Estimates only: a machine-learned model predicted what each named method would give, and no value below is a calculation or measurement. Some random noise has been added.

Estimated relaxed separation work (lower of the values for leaving the impurity on the film or on the substrate) for the NiAl(110)/SrO-ended SrTiO3(001) (cubic perovskite structure) stack with S at a coverage of 0.19 ML between the layers (remark: not checked against measurements) (estimated r2SCAN): 0.28 J/m².
Result for an overlayer of Ru(0001) on Zr-ended ZrB2(0001) (aluminium diboride structure) with Cr at a dose of 5.1e14 cm^-2 at the buried interface (remark: not checked against measurements), estimated r2SCAN level, relaxed work of adhesion: 3.3 J/m2.
In this work, the segregation energy (best interface site versus semiconductor bulk, negative values favour pile-up) for a single N interstitial at the junction of ZrSi2 and Si(110) (remark: an idealized interface) at the estimated r2SCAN level is -2.27 eV.
Result for H at an interstitial site placed at the TaN-on-Si(111) interface (remark: an idealized interface), estimated r2SCAN level, segregation energy (negative when the best interface site is more stable than a site inside the semiconductor): -1.29 eV.
The estimated r2SCAN data give the interface segregation energy (referenced to the dopant inside the semiconductor, negative if the best interface site attracts it) for substitutional N on the Si site at the Bi/Si(001) interface (remark: an idealized interface) as about -1.45 eV.
The interfacial segregation energy obtained with estimated r2SCAN for the Al_Ge substitutional defect at the boundary between Ge(110) and a film of Yb (remark: an idealized interface) is -1.3 eV.
The table lists the estimated r2SCAN relaxed adhesion energy (work per area to split the interface, minimized over which surface keeps the impurity) for the TiAl(101)/CaZrO3(001) (orthorhombic perovskite structure) boundary decorated with Mn at 0.86 monolayer coverage (remark: not checked against measurements) as about 1.87 J/m2.
For the nearest-neighbour configuration of the O-on-Se substitution and Pt on the Mo sublattice in monolayer MoSe2, the pair stabilization energy (energy saved by combining two neutral defects into a neutral complex) expected from estimated HSE06 is 0.5 eV.
The relaxed work of separation that estimated r2SCAN assigns to the Pd(001)/SnO2(101) (rutile structure) boundary decorated with 8.6 H atoms per square nanometre (remark: not checked against measurements) is 1.0 J/m².
Next is the In(101)/SrMoO3(110) (cubic perovskite structure) junction incorporating C at 0.33 monolayer coverage (remark: not checked against measurements), where estimated r2SCAN puts the relaxed separation energy per unit area at 0.59 J/m².
The estimated r2SCAN+rVV10 value of the relaxed work of separation for an overlayer of Cu(111) on Ti-ended Ti2SC(0001) (211 MAX structure) with an amount of H equivalent to 0.58 ML at the buried interface (remark: this method has passed no lab check, and failed one on pairs that react) is 2.1 J/m2.
The entry for the nearest-neighbour pair of the F-on-Se substitution and the C_i defect in bulk 2H-WSe2 (remark: all defects neutral) records the estimated HSE06 pairwise binding energy as about 2.8 eV.
The estimated r2SCAN prediction for the segregation energy (energy change on moving the dopant from inside the semiconductor to its most stable interface site) of B at a site normally held by Si where PdAs2 meets Si(001) (remark: an idealized interface) is -0.66 eV.
For the dopant segregation energy (best interface site relative to the semiconductor interior, negative if the interface is preferred) of the Hf5Ge3/Ge(111) heterointerface hosting As on the Ge sublattice (remark: an idealized interface), estimated r2SCAN yields -1.2 eV.
The estimated HSE06 prediction for the defect-pair binding energy (all species neutral, positive for attraction) of the nearest-neighbour pair of one H atom in place of a host As atom and Cl substituting for As in BAs is about 1.86 eV.
Q: What is the estimated HSE06 association energy (energy released on pairing, with all species neutral) for a complex of a single Sb atom replacing N and a single Al vacancy at nearest-neighbour separation in wurtzite AlN? A: about 8.2 eV.
The estimated r2SCAN value of the bulk-to-interface segregation energy for As at a site normally held by Si at the interface that Si(110) forms with Nb (remark: an idealized interface) is -1.2 eV.
